Q: What does ML-r2SCAN give for Cu₂RhGe (P4̄2m, tetragonal)?
A: The permittivity at 633 nm (ε2) is 16.

Task: estimate the ML-r²SCAN+rVV10 with HSE06 band edges result for the La₂O₂Te(103)/cubic CdSe(110) heterojunction, lattice match 3.
Answer: conduction offset (film less substrate) 1.9 eV